Rough figures, taken from calculations and perturbed at random.

For CuTe on a β-Ga2O3(001) substrate (remark: this method failed its lab check), approximate r2SCAN with HSE06 band edges gives the electron barrier as 1.14 eV.
For Pt(001) on a corundum-structured In2O3(11−20) substrate, approximate r2SCAN+rVV10 with HSE06 band edges gives the electron barrier as -0.1 eV.
In the case of Eu on a GaAs(100) substrate (remark: this method failed a lab check: a barrier's change between two contacts on one III–V crystal; this method failed a lab check: a barrier's change between two nitrides or other such compounds on Si or Ge), the electron barrier from approximate r2SCAN with HSE06 band edges is about 0.47 eV.
The short answer is that the approximate r2SCAN with hybrid band edges electron barrier for the 4H-SiC/a-Sc0.8Al0.2O1.5 interface (remark: a learned potential made the glass; this method failed a lab check: barrier for electrons) is about 0.53 eV.
The approximate r2SCAN+rVV10 with HSE06 band edges functional places the electron barrier for a LaCuO3(01-12) contact to SrWO4(001) (remark: this method failed a lab check: a barrier's change between two metals on one substrate) at 2.02 eV.
[approximate r2SCAN+rVV10 with HSE06 band edges] The electron barrier for a Hf(0001) contact to SrGa4O7(100) (remark: this method failed a lab check: a barrier's change between two metals on one substrate) is 0.28 eV.
According to approximate r2SCAN with HSE06 band edges, the electron barrier for V5Si3 on Si(110), with segregated F (remark: this method failed its lab check) equals 1.01 eV.
Approximate r2SCAN with HSE06 band edges puts the electron barrier for Yb on a 3C-SiC(110) substrate (remark: this method failed its lab check) at 1.08 eV.
The table lists the approximate r2SCAN with hybrid band edges electron barrier for amorphous Zr0.7La0.3O1.13N0.48 on monolayer MoS2 (remark: a learned potential made the glass; this method failed its lab check) as 2.63 eV.
